Surrogate-model predictions

low quartz (silicon dioxide), P-vacancy pair (PO–VO)
functional: estimated HSE06
remark: shallow levels aren't counted
transition level above valence band (+2/+1): 1.32 eV

monoclinic ZrO2 (space group P21/c), Hf on Zr's site next to interstitial K
functional: ML-predicted HSE06
remark: shallow levels aren't counted
transition level above valence band (+1/-1): 5.09 eV

monoclinic hafnium dioxide (space group P2₁/c), C-Mn pair (CO–MnHf)
functional: ML-predicted HSE06
remark: shallow levels aren't counted
transition level above valence band (-1/-3): 3.91 eV

3C-SiC (space group F-43m), Ag on Si's site next to Cl on C's site
functional: ML-estimated HSE06
remark: shallow levels aren't counted
transition level above valence band (+2/+1): 0.47 eV